These notes report only estimates from a machine-learned model of what the named methods would give, not calculations or measurements. Some random noise has been added.

Question: For interstitial Hf located at the Si(111)/Sr (fcc) boundary (remark: an idealized interface), what is the interface segregation energy (referenced to the dopant inside the semiconductor, negative if the best interface site attracts it) in ML-estimated r2SCAN? Answer: -1.59 eV.
In this work, the interface segregation energy (referenced to the dopant inside the semiconductor, negative if the best interface site attracts it) for Se on a host lattice site at the Si(001) face beneath a layer of BaGe6 (remark: an idealized interface) at the ML-estimated r2SCAN level is about -3.15 eV.
The ML-estimated r2SCAN functional places the best-site segregation energy (interface minus semiconductor interior) for In substituting for Si at the interface of Si(001) with an overlayer of amorphous Zn0.7Zr0.3O1.3 (remark: an idealized interface; a learned potential made the glass) at 0.00 eV.
Within the ML-estimated r2SCAN approximation, the dopant segregation energy (best interface site relative to the semiconductor interior, negative if the interface is preferred) for an interface between Ti3Pt5 and Si(111) containing Al on the Si sublattice (remark: an idealized interface) takes the value -1.64 eV.
ML-estimated r2SCAN puts the segregation energy for the Cl interstitial placed at the Mg (hcp)-on-Si(110) interface (remark: an idealized interface) at -5.01 eV.
Based on ML-estimated r2SCAN, the interfacial segregation energy (energy at the preferred interface site, taking the semiconductor interior as zero) for W at an interstitial site at the interface of Ge(001) with an overlayer of Mo3Si (remark: an idealized interface) is estimated at -3.2 eV.
The bulk-to-interface segregation energy obtained with ML-estimated r2SCAN for Mg occupying one Si site sitting between the TaC film and the Si(110) surface (remark: an idealized interface) is -3.2 eV.
